Calculated results with some random noise added

## corundum (Al2O3), C on the Al sublattice paired with O at an interstitial site at nearest-neighbour distance
approximate HSE06 results
transition level above valence band (-1/-3): 5.58 eV